Estimates for ideal, clean interfaces

Formula, Method, Remark, Interfacial work of separation [J/m²]
tetragonal Cu₂ZnGeSe₄(101) covered by cubic LiBr(100), surrogate r²SCAN+rVV10, -, 0.21
orthorhombic ThSe₂(101) covered by cubic FeSi(110), surrogate r²SCAN+rVV10, -, 1.15
tetragonal K₂PdCl₄(001) covered by TiSi₂(010) (Cmcm), surrogate r²SCAN+rVV10, this method failed a lab check: work of separation, 1.68
rhombohedral Sb₂Te₃(0001) covered by cubic SrO(100), surrogate r²SCAN+rVV10, -, 0.39
orthorhombic NbB(111) covered by hexagonal Pm(0001), surrogate r²SCAN+rVV10, -, 3.18
trigonal Nd₂O₃(0001) covered by cubic V₃Si(111), surrogate r²SCAN+rVV10, this method failed a lab check: work of separation, 2.7
orthorhombic Zr₂Se(100) covered by cubic Ra(110), surrogate r²SCAN+rVV10, -, 1.03
cubic ThTe(110) covered by orthorhombic ScGe(010), surrogate r²SCAN+rVV10, -, 1.68
AlPO₄(10−12) covered by Zr(0001), surrogate r²SCAN+rVV10, this method failed a lab check: a work of adhesion's change between two substrates, 1.89
cubic Na(110) covered by cubic Pt(110), surrogate r²SCAN+rVV10, -, 2.24
hexagonal Dy(10-11) covered by cubic K(111), surrogate r²SCAN+rVV10, -, 0.62
tetragonal Ti₃Ge(110) covered by tetragonal MnPt(110), surrogate r²SCAN+rVV10, -, 3.48
cubic LaPd₃(111) covered by cubic TiN(100), surrogate r²SCAN+rVV10, -, 1.69
hexagonal ZnO(11-20) covered by cubic Si(110), surrogate r²SCAN+rVV10, -, 2.28
orthorhombic Ag₂BaSnS₄(001) covered by cubic LiCl(100), surrogate r²SCAN+rVV10, -, 0.31
P6/mmm HfB2(10-11) on P4/mmm CoPt(001), surrogate r²SCAN+rVV10, -, 4.29
cubic Al(110) covered by trigonal HfTe₂(0001), surrogate r²SCAN+rVV10, -, 0.48
tetragonal ZnGeAs₂(110) covered by cubic SrTiO₃(100), surrogate r²SCAN+rVV10, -, 0.59
orthorhombic LaGaO₃(001) covered by cubic PbTe(110), surrogate r²SCAN+rVV10, -, 0.6
W(110) (Im-3m) covered by rhombohedral Bi(01-12), surrogate r²SCAN+rVV10, -, 2.64
C2/m TaAs2(20-1) on P-4m2 InGaAs2(100) [zincblende (110)], surrogate r²SCAN+rVV10, this method failed a lab check: work of separation, 1.02
orthorhombic W₂C(101) covered by cubic MgPd(110), surrogate r²SCAN+rVV10, -, 3.1
P63/mmc Cd(10-11) on P4/mmm Ba2Nb5O9(001), surrogate r²SCAN+rVV10, -, 0.99
Pm-3n Nb3Au(110) on I4/mmm MoSi2(101), surrogate r²SCAN+rVV10, -, 4.46
orthorhombic ZrSi₂(021) covered by monoclinic Ni₃Sn₄(001), surrogate r²SCAN+rVV10, -, 1.99
cubic PdAs₂(100) covered by hexagonal Ti₂GaN(0001), surrogate r²SCAN+rVV10, -, 3.83
R-3 Mo3Te4(10-11) on Fd-3m Bi2Ir2O7(100), surrogate r²SCAN+rVV10, -, 1.11
tetragonal PbBrF(001) covered by cubic NdZn(100), surrogate r²SCAN+rVV10, this method failed a lab check: work of separation, 1.33
tetragonal FePt(101) covered by orthorhombic W₂C(101), surrogate r²SCAN+rVV10, -, 3.82
monoclinic PbTi₃O₇(100) covered by hexagonal AuSn(0001), surrogate r²SCAN+rVV10, this method failed a lab check: work of separation, 0.71
orthorhombic Si₂CN₄(100) covered by W(110) (Pm-3n), surrogate r²SCAN+rVV10, this method failed a lab check: work of separation, 2.54
orthorhombic Rb₂S₃(110) covered by orthorhombic YGe(010), surrogate r²SCAN+rVV10, this method failed a lab check: work of separation, 1.24